Estimated by a model fitted to DFT

{"compound": "anatase TiO2", "system": "Te on O's site next to interstitial Na", "method": "estimated HSE06", "remark": "shallow levels aren't counted", "ε(+7/+5) referenced to the valence band edge [eV]": 1.37}